Rough figures, taken from calculations and perturbed at random

Within approximate HSE06, In on Zn's site next to a vacancy of O in wurtzite ZnO is found to have a binding energy (positive if they attract) (between neutral defects) of 0.93 eV.
Within approximate HSE06, the nearest-neighbour configuration of Al at a site normally held by Zr and Ti at a site normally held by Hf in HfZrO4 [Pc] (an ordered alloy) is found to have a complex binding energy for total charge -1 of 0.45 eV.
P hopping via vacancies in SiC [P63mc] (4H, on Si's site, paired with a vacancy of Si, charge +1) was studied in approximate r2SCAN (remark: The program warned of excitonic_instability at the lowest form or on the highest hop, so an electronic state may not be the lowest; At the highest saddle the closed shell isn't the lowest electronic state; If the spin changes on the way, to 2 unpaired electrons, the barrier in r2SCAN could be as low as 5.53 eV; If the spin changes on the way, to 2 unpaired electrons, the barrier in HSE06 could be as low as 6.24 eV), where its hopping barrier for long-range diffusion (within the (0 0 1) plane) equals 6.1 eV.
Within approximate HSE06, interstitial sulfur diffusion in HfSiO4 [I41/amd] (zircon-type, charge -2) (remark: In r2SCAN a form with the displaced host atom further from the guest, or the host further rearranged, lies up to 0.7 eV below the lowest compact form) is found to have an energy barrier for diffusion (excluding formation) (along [0 0 1]) of 0.36 eV.
Within approximate HSE06, C on Si's site next to O on N's site in β-Si3N4 (remark: the host may rearrange around O_N(0)) is found to have a binding energy associated with C_Si(0) + O_N(0) → C_Si–O_N(0) of 3.24 eV.
One O atom in place of a host N atom directly beside Ge substituting for Al in wurtzite AlN [P63mc] was studied in approximate HSE06, where its binding energy (attraction positive) for Ge_Al(+1) + O_N(+1) → Ge_Al–O_N(+2) equals -1.37 eV.
Cl atom at an interstitial site carrying total charge -1 in WS2 (bulk 2H) was studied in approximate r2SCAN (remark: r2SCAN's barrier changed by -0.32 eV from the smaller supercell to the larger, so it may not be converged in the cell's size), where its migration energy (within the (0 0 1) plane) equals 1.01 eV.
Vacancy-mediated tantalum diffusion in TiC [Fm-3m] (rock-salt, on Ti's site, paired with a vacancy of Ti) was studied in approximate r2SCAN (remark: The search reached its limit of time before it had tried every likely hop, so a lower path is likelier than usual; The C atoms round a vacancy of Ti can bond to each other in many ways, of which a search meets only some), where its rate-limiting migration barrier (in all three dimensions) equals 7.45 eV.
Interstitial Mn diffusion in ZrSiO4 [I41/amd] (zircon-type, charge +3, unpaired electrons: 4) was studied in approximate HSE06, where its migration energy (along [0 0 1]) equals 0.61 eV.
Al on Si's site next to F on O's site in α-quartz SiO2 [P3221] was studied in approximate HSE06 (remark: the host may rearrange around F_O(0)), where its binding energy for all-neutral constituents equals 6.64 eV.
An empty Ge lattice site with B substituting for Ge as its nearest neighbour in Ge-I was studied in approximate HSE06, where its binding energy (attraction positive) for B_Ge(-1) + v_Ge(-1) → B_Ge–v_Ge(-2) equals -0.46 eV.
C on the O site paired with Si substituting for Ga in β-Ga2O3 was studied in approximate HSE06 (remark: C_O–Si_Ga(+5) may not be converged), where its transition level above valence band (+5/+1) equals 2.21 eV.
Within approximate HSE06, C on Al's site next to C on O's site in corundum (Al2O3) (remark: the host may rearrange around C_Al(-3); a level of C_Al–C_O may be missing) is found to have a pair binding energy for a Fermi level at the conduction band's bottom of 0.05 eV.
An O vacancy beside substitutional Mg on the Al sublattice in rhombohedral LaAlO3 [R-3c] was studied in approximate HSE06, where its pair binding energy (Mg_Al(-1) + v_O(+1) → Mg_Al–v_O(0)) equals 0.28 eV.
Within approximate HSE06, the N_P-V_Ga pair in zinc-blende GaP (remark: N_P–v_Ga can rearrange into a lower defect; v_Ga can rearrange into a lower defect) is found to have a pair binding energy at total charge -2 of 0.16 eV.
Zn occupying one Si site and the B-on-Si substitution on neighbouring sites in c-Si was studied in approximate HSE06, where its -1/-2 level relative to the VBM equals 0.77 eV.